amorphous Si54Ca32Y14 oxide was studied in ML-r2SCAN+rVV10 (remark: a learned potential made the glass), where its bond length (mean) equals 2.05 angstrom.

AuGaAl [No. 62] was studied in ML-r2SCAN+rVV10, where its atomic volume equals 18 A^3/atom.

Bi$_4$Pd$_4$S$_7$O$_7$ [No. 2] was studied in ML-r2SCAN+rVV10, where its hole effective mass along the c axis equals 1.6 mₑ.

Within ML-r2SCAN, MnNi2 [Pnma] is found to have an interband imaginary permittivity ε″ at 1.25 eV of 31.

Within ML-r2SCAN, MgHgZn$_2$S$_4$ [No. 121] is found to have a square of the maximum thickness-mode electromechanical coupling factor of 1.2 %.

KMoIO$_6$ [No. 163] was studied in ML-r2SCAN, where its atomic volume equals 16 A^3/atom.

Na$_2$Ge$_9$Pb$_3$S$_{15}$ [No. 148] was studied in ML-r2SCAN, where its longitudinal wave speed c$_L$ equals 3.3 km s⁻¹.

Within ML-r2SCAN, Ra2SrSi2AsPd3 [P21/c] is found to have a density of states at the Fermi level of 0.37 per eV per atom.